# ML estimates

1. Ge3Zn (space group P-4m2), Ge migration by the vacancy mechanism, path: the easiest: ML-HSE06 on a learned potential's paths migration energy 0.4 eV
2. NbTa2S6 (space group P-31m, trigonal), migration of the Ta vacancy, path: the easiest: ML-r2SCAN on a learned potential's paths migration energy 1.7 eV
3. Ag3AsO4 (space group P-43n, cubic), Ag diffusing interstitially, ion charge: 1, path: the easiest: ML-r2SCAN on a learned potential's paths migration energy 0.0 eV
4. SiP2O7 (space group C2, monoclinic), migration of the P vacancy, ion charge: 3, path: the easiest: ML-HSE06 on a learned potential's paths migration energy 2.3 eV
5. Ga2Ti10Y4Si7 (space group R-3m, rhombohedral), migration of the Ti vacancy, path: the easiest: ML-r2SCAN on a learned potential's paths migration energy 1.3 eV
6. CdZn7S8 (space group P42212), Zn migration by the vacancy mechanism, charge: 2, path: the easiest: ML-HSE06 on a learned potential's paths migration energy 1.2 eV
7. NbNi2 (space group P6222), Ni migration by the interstitial mechanism, path: the easiest: ML-r2SCAN on a learned potential's paths migration energy 0.4 eV
8. Ruddlesden-Popper MnCa2O4 (space group I4_1/acd, tetragonal), O diffusing interstitially, path: the easiest: ML-r2SCAN+U on a learned potential's paths migration energy 0.9 eV
9. Li2HgGeTe4 (space group I-42m), Ge migration by the vacancy mechanism, charge: 2, path: the easiest: ML-HSE06 on a learned potential's paths migration energy 1.2 eV
10. MoSrO4 (space group I4_1/a, tetragonal), migration of the Sr vacancy, ion charge: 2, path: the easiest: ML-r2SCAN on a learned potential's paths migration energy 1.9 eV
11. CaO (space group Fm-3m, cubic), migration of the Ca vacancy, ion charge: 2, path: the easiest: ML-HSE06 on a learned potential's paths migration energy 2.0 eV
12. Pd4Mg (space group P2_1/c, monoclinic), Mg diffusing interstitially, ion charge: 2, path: the easiest: ML-r2SCAN on a learned potential's paths migration energy 0.8 eV